These calculated values have been blurred a little, so none is exact.

Using approximate r²SCAN, we find that the lowest energy found relative to the nearest pair (charge 0, 4.55 Å apart) for the F-Mg pair (F(O)–Mg(In)) in bixbyite In2O3 (Ia-3) is 0.3 eV.
Approximate r2SCAN with HSE06 band edges | Os on GaN(0001) (remark: this method failed its lab check) | electron barrier | 2.18 eV
[approximate r²SCAN] The segregation energy (from the interior of Si) for S_Ge or S_Si at the interface between Si and the Si0.75Ge0.25(001) substrate (1.66×10¹⁴ atoms/cm²) (remark: the alloy is an ordered stand-in) is about 0.0 eV.
Method: approximate HSE06; property: metastable transition level below conduction band (+1/0); structure: the Ca-N pair (Ca(La)–N(O)) in rhombohedral AlLaO3 (R-3c) (remark: the host may rearrange around Ca_La–N_O(+1); the host may rearrange around Ca_La–N_O(0)); value: 3.19 eV.
The value we adopt for the approximate r²SCAN segregation energy (from the interior of In0.25Ga0.75As) of the N-on-As substitutional defect at the interface of In0.25Ga0.75As on (001)-oriented GaAs (0.78×10¹⁴ atoms/cm²) is 0.00 eV.
Based on approximate HSE06, the transition level above valence band (0/-1) for Ta on Hf's site in HfO2 (Pca21) is estimated at 5.06 eV.
